{"formula": "Bi₁₂MgO₃₃", "sg": "C2", "xc": "ML-DFT-r2SCAN", "cohesive energy [eV/atom]": 3.5}